Surrogate-model predictions

4H-SiC, Al on Si's site next to Ti on C's site; estimated HSE06; binding energy of the pair in charge state +1: 1.52 eV
α-Al2O3, Re on the Al sublattice and Zn on the Al sublattice on neighbouring sites; surrogate HSE06; binding energy (positive if they attract) (Fermi level at the conduction band's bottom): -0.65 eV
α-quartz SiO2 [P3221], K occupying one Si site adjacent to the C-on-Si substitution; ML-predicted HSE06; binding energy at E_F = the conduction band's bottom: 1.09 eV
quartz-type GeO2, C in place of one O atom next to Hf on the Ge site; ML-HSE06; binding energy at E_F = the conduction band's bottom: 0.46 eV
baddeleyite-type HfO2, Se on the O site next to a N_i interstitial; estimated HSE06; binding energy (positive if they attract) (Se_O(+6) + N_i(+2) → Se_O–N_i(+8)): -1.9 eV
diamond cubic Si [Fd-3m], F on Si's site next to Ge on Si's site; estimated HSE06; binding energy (attraction positive) for F_Si(0) + Ge_Si(0) → F_Si–Ge_Si(0): 0.49 eV
germanium, complex of Sn on the Ge site and a Cu interstitial; ML-HSE06; binding energy (positive if they attract) (between neutral defects): 0 eV
hexagonal GaN, complex of carbon at a gallium site and tellurium at a nitrogen site; estimated HSE06; binding energy (positive if they attract) (Fermi level at the conduction band's bottom): 1.69 eV
β-Si3N4, first-neighbour pair formed by a single Zr atom replacing Si and substitutional Sc on the Si site; ML-estimated HSE06; charge-neutral pair binding energy: 0.15 eV
monoclinic Ga2O3, Be on Ga's site next to Te on O's site; ML-estimated HSE06; binding energy (positive if they attract) (Fermi level at the conduction band's bottom): 0.76 eV